Estimated by a model fitted to DFT

surrogate r2SCAN+rVV10 run on tetragonal Fe2B(211) on cubic V3Ge(100) finished: interfacial work of separation = 4.11 J/m²
surrogate r2SCAN+rVV10 run on cubic LaRu2(100) on hexagonal Nb4AlC3(0001) finished: interfacial work of separation = 3.9 J/m²
surrogate r2SCAN+rVV10 run on cubic NiAl(110) on orthorhombic Pt2Ge3(001) finished: interfacial work of separation = 2.2 J/m²
surrogate r2SCAN+rVV10 run on tetragonal Ta2Si(211) on cubic Ca(111) finished: interfacial work of separation = 2.23 J/m²
surrogate r2SCAN+rVV10 run on InSe(0001) (P6_3/mmc) on tetragonal Cu2S(102) finished: interfacial work of separation = 0.44 J/m²
surrogate r2SCAN+rVV10 run on Im-3m Li(100) on P42/mnm RuIn3(101) (remark: this method failed a lab check: work of separation) finished: interfacial work of separation = 1.91 J/m²
surrogate r2SCAN+rVV10 run on cubic Xe(110) on rhombohedral RbNdSe2(10-14) finished: interfacial work of separation = 0.13 J/m²
surrogate r2SCAN+rVV10 run on orthorhombic CaTi2O4(010) on trigonal BaMg2As2(0001) (remark: this method failed a lab check: work of separation) finished: interfacial work of separation = 1.21 J/m²
surrogate r2SCAN+rVV10 run on Co(0001) on MgB2(10−11) (aluminium diboride structure) (remark: this method has passed no lab check, and failed one on pairs that react) finished: interfacial work of separation = 3.96 J/m²
surrogate r2SCAN+rVV10 run on cubic HfMo2(110) on cubic ZrO2(110) (remark: this method failed a lab check: work of separation) finished: interfacial work of separation = 2.84 J/m²
surrogate r2SCAN+rVV10 run on monoclinic MoO2(010) on tetragonal SnO2(101) (remark: this method failed a lab check: work of separation) finished: interfacial work of separation = 2.29 J/m²
surrogate r2SCAN+rVV10 run on P63mc MoN(10-11) on Cmce CoGe2(201) finished: interfacial work of separation = 3 J/m²
surrogate r2SCAN+rVV10 run on cubic PbSe(110) on rhombohedral CaCN2(01-12) finished: interfacial work of separation = 0.43 J/m²
surrogate r2SCAN+rVV10 run on cubic Li2O(111) on tetragonal K2HgO2(001) finished: interfacial work of separation = 0.39 J/m²
surrogate r2SCAN+rVV10 run on orthorhombic ThS2(100) on tetragonal BaHCl(101) finished: interfacial work of separation = 0.8 J/m²
surrogate r2SCAN+rVV10 run on tetragonal Zr5Te4(100) on cubic K2O(110) (remark: this method failed a lab check: work of separation) finished: interfacial work of separation = 0.93 J/m²
surrogate r2SCAN+rVV10 run on Fm-3m LaN(100) on Fm-3m RbBr(100) finished: interfacial work of separation = 0.3 J/m²
surrogate r2SCAN+rVV10 run on orthorhombic LaInO3(100) on orthorhombic LaRhO3(100) finished: interfacial work of separation = 3.12 J/m²
surrogate r2SCAN+rVV10 run on trigonal Ag2F(10-10) on tetragonal AgAlSe2(101) (remark: this method failed a lab check: work of separation) finished: interfacial work of separation = 1.12 J/m²
surrogate r2SCAN+rVV10 run on Pm-3m HfRu(110) on Cmcm TaB(111) finished: interfacial work of separation = 4.88 J/m²
surrogate r2SCAN+rVV10 run on cubic AuZn(111) on orthorhombic Ag5SbS4(010) (remark: this method failed a lab check: work of separation) finished: interfacial work of separation = 1.14 J/m²
surrogate r2SCAN+rVV10 run on cubic Nb3Te(111) on cubic AuZn(111) finished: interfacial work of separation = 3.61 J/m²
surrogate r2SCAN+rVV10 run on P63/mmc V2GaC(0001) on Pna21 CdP2(110) (remark: this method failed a lab check: work of separation) finished: interfacial work of separation = 3.49 J/m²
surrogate r2SCAN+rVV10 run on monoclinic TaS3(10-2) on tetragonal Hf2Si(101) finished: interfacial work of separation = 2.26 J/m²
surrogate r2SCAN+rVV10 run on orthorhombic Co2Si(100) on tetragonal FePt(100) finished: interfacial work of separation = 5.12 J/m²
surrogate r2SCAN+rVV10 run on P63/mcm Y5Si3(0001) on I4/mcm CuAl2(110) finished: interfacial work of separation = 2.86 J/m²
surrogate r2SCAN+rVV10 run on hexagonal Ru(0001) on rhombohedral GaBO3(10-11) (remark: this method failed a lab check: work of separation) finished: interfacial work of separation = 1.15 J/m²
surrogate r2SCAN+rVV10 run on hexagonal NbAu2(10-10) on trigonal MgCl2(0001) (remark: this method failed a lab check: work of separation) finished: interfacial work of separation = 0.3 J/m²
surrogate r2SCAN+rVV10 run on tetragonal Ti5Se4(100) on cubic BeS(110) (remark: this method failed a lab check: work of separation) finished: interfacial work of separation = 0.84 J/m²
surrogate r2SCAN+rVV10 run on tetragonal WO3(001) on trigonal Ag2BaS2(0001) finished: interfacial work of separation = 0.27 J/m²
surrogate r2SCAN+rVV10 run on hexagonal LaZn5(0001) on hexagonal TiB2(0001) finished: interfacial work of separation = 4.54 J/m²
surrogate r2SCAN+rVV10 run on Im-3m K(100) on P63/mmc Dy(10-10) finished: interfacial work of separation = 0.59 J/m²